Machine-learning estimates, not calculations

Pm-3m YAg(100) on Cmc21 K2Se3(100) / estimated r2SCAN+rVV10 (remark: this method failed a lab check: work of separation) / work per unit area to separate the interface into two free surfaces: 3.33 J/m^2
P4/mmm Sr2Nb5O9(001) on Pm-3m CoAl(110) / estimated r2SCAN+rVV10 / work per unit area to separate the interface into two free surfaces: 1.96 J/m^2
P63/mmc Hf(0001) on I4/mmm In(110) / estimated r2SCAN+rVV10 / work per unit area to separate the interface into two free surfaces: 2.63 J/m^2
Ru(0001) on SnO2(100) (rutile structure) / estimated r2SCAN+rVV10 (remark: this method failed a lab check: a work of adhesion's change between two substrates) / reversible work per unit area to separate the interface into two free surfaces: 2 J/m^2
film of Ta$_{2}$B(211) on CuAl$_{2}$(211) / estimated r2SCAN+rVV10 / work per unit area to separate the interface into two free surfaces: 4.02 J/m^2
Pb(111) in contact with rock salt-type NaF(001) / estimated r2SCAN+rVV10 (remark: this method failed a lab check: a work of adhesion's change between two substrates) / reversible work per unit area to separate the interface into two free surfaces: 0.24 J/m^2
film of TiAl$_{3}$(112) on ScAl$_{3}$N$_{4}$(010) [wurtzite (11-20)] / estimated r2SCAN+rVV10 (remark: this method failed a lab check: work of separation) / work per unit area to separate the interface into two free surfaces: 2.12 J/m^2
film of Th(110) on Fe$_{3}$Al$_{2}$Si$_{4}$(010) / estimated r2SCAN+rVV10 / work per unit area to separate the interface into two free surfaces: 3.38 J/m^2
film of NbRh$_{3}$(110) on ScPt(110) / estimated r2SCAN+rVV10 / work per unit area to separate the interface into two free surfaces: 3.96 J/m^2
Y(0001) in contact with Sr-ended cubic perovskite-type SrVO$_{3}$(001) / estimated r2SCAN+rVV10 (remark: this method has passed no lab check, and failed one on pairs that react) / reversible work per unit area to separate the interface into two free surfaces: 1.36 J/m^2
film of Cu$_{3}$Al(021) on InSe(0001) [P6$_{3}$/mmc] / estimated r2SCAN+rVV10 (remark: this method failed a lab check: work of separation) / work per unit area to separate the interface into two free surfaces: 0.49 J/m^2
film of TbHg(100) on Sr$_{2}$Si(001) / estimated r2SCAN+rVV10 (remark: this method failed a lab check: work of separation) / work per unit area to separate the interface into two free surfaces: 1.6 J/m^2
film of Pd$_{3}$Te$_{2}$(110) on TiRe(111) / estimated r2SCAN+rVV10 / work per unit area to separate the interface into two free surfaces: 3.99 J/m^2
I41md NbAs(101) on Fm-3m HfO2(111) / estimated r2SCAN+rVV10 (remark: this method failed a lab check: work of separation) / work per unit area to separate the interface into two free surfaces: 1.26 J/m^2
film of Cu$_{2}$GeTe$_{3}$(101) on Nb$_{3}$Au(111) / estimated r2SCAN+rVV10 / work per unit area to separate the interface into two free surfaces: 3.2 J/m^2
film of Zr$_{3}$Te(110) on SrPd$_{5}$(10$\bar{1}$0) / estimated r2SCAN+rVV10 / work per unit area to separate the interface into two free surfaces: 5.07 J/m^2
film of BaHfN$_{2}$(001) on LaSF(101) / estimated r2SCAN+rVV10 / work per unit area to separate the interface into two free surfaces: 0.73 J/m^2
Sr(111) in contact with rock salt-type VN(001) / estimated r2SCAN+rVV10 (remark: this method has passed no lab check, and failed one on pairs that react) / reversible work per unit area to separate the interface into two free surfaces: 1.32 J/m^2
film of Hf$_{3}$Al$_{3}$C$_{5}$(0001) on ScCl$_{3}$(0001) / estimated r2SCAN+rVV10 (remark: this method failed a lab check: work of separation) / work per unit area to separate the interface into two free surfaces: 0.74 J/m^2
film of Cu(110) on RbLaO$_{2}$(0001) / estimated r2SCAN+rVV10 (remark: this method failed a lab check: work of separation) / work per unit area to separate the interface into two free surfaces: 0.44 J/m^2
I4/mcm TlInSe2(100) on P-6m2 InSe(0001) / estimated r2SCAN+rVV10 / work per unit area to separate the interface into two free surfaces: 0.21 J/m^2
CuPd(110) in contact with ζ-Fe2N-type W$_{2}$C(111) / estimated r2SCAN+rVV10 (remark: this method has passed no lab check, and failed one on pairs that react) / reversible work per unit area to separate the interface into two free surfaces: 3.66 J/m^2
P41212 SiO2(101) on Pnma SrCaSn(001) / estimated r2SCAN+rVV10 / work per unit area to separate the interface into two free surfaces: 2.43 J/m^2
V(110) in contact with Pt-ended delafossite-type PtCoO$_{2}$(0001) / estimated r2SCAN+rVV10 (remark: this method has passed no lab check, and failed one on pairs that react) / reversible work per unit area to separate the interface into two free surfaces: 7.72 J/m^2
Fm-3m Co2FeAl(110) on Pbca PdS2(001) / estimated r2SCAN+rVV10 (remark: this method failed a lab check: work of separation) / work per unit area to separate the interface into two free surfaces: 1.61 J/m^2
film of AuSn(0001) on Pt$_{3}$Te$_{4}$(0001) / estimated r2SCAN+rVV10 / work per unit area to separate the interface into two free surfaces: 0.67 J/m^2
film of TaO$_{2}$(100) on MgBe$_{2}$N$_{2}$(0001) / estimated r2SCAN+rVV10 (remark: this method failed a lab check: work of separation) / work per unit area to separate the interface into two free surfaces: 0.91 J/m^2
film of YSb(100) on hexagonal CdS(11$\bar{2}$0) / estimated r2SCAN+rVV10 (remark: this method failed a lab check: work of separation) / work per unit area to separate the interface into two free surfaces: 0.62 J/m^2
film of ZrTe(10$\bar{1}$0) on Ta$_{2}$B(001) / estimated r2SCAN+rVV10 / work per unit area to separate the interface into two free surfaces: 1.96 J/m^2
Cmcm ZrSi2(010) on Pnma SrSnO3(010) / estimated r2SCAN+rVV10 (remark: this method failed a lab check: work of separation) / work per unit area to separate the interface into two free surfaces: 2.92 J/m^2
Pm-3m ErMg(100) on P63/mmc Mg(10-10) / estimated r2SCAN+rVV10 / work per unit area to separate the interface into two free surfaces: 1.69 J/m^2
film of Fe$_{2}$B(001) on Pb(100) / estimated r2SCAN+rVV10 / work per unit area to separate the interface into two free surfaces: 2.25 J/m^2